| Compound | Functional | Interface energy [J/m2] |
|---|---|---|
| Ti$_3$SiC$_2$ on a Ge(110) substrate | ML-DFT (r2SCAN) | -0.63 |
| MgRh on a Si(111) substrate | ML-DFT (r2SCAN) | -0.89 |
| Nb$_2$AlC on a GaN(0001) substrate | ML-DFT (r2SCAN) | -0.75 |
| NbCrN on a F-terminated diamond(001) substrate | ML-DFT (r2SCAN) | -3.09 |
| Pd$_3$B on a Ga$_2$AsSb(110) substrate | ML-DFT (r2SCAN) | 0.01 |
| Mo$_2$C on an InGaP$_2$(001) substrate | ML-DFT (r2SCAN) | 1.19 |
| Mn$_2$Ga$_5$ on a Si(001) substrate | ML-DFT (r2SCAN) | 1.63 |
| HfSi on a GaAs(001) substrate | ML-DFT (r2SCAN) | 0.88 |
| BaGe on a Si(111) substrate, with segregated N | ML-DFT (r2SCAN) | -0.21 |
| Ga on AlGaAs2(110) | ML-DFT (r2SCAN) | 0.68 |
| BaSi6 on Cd2SeTe(001) | ML-DFT (r2SCAN) | -1.19 |
| Pt$_3$Pb on a Si(110) substrate, with segregated Ge | ML-DFT (r2SCAN) | -1.92 |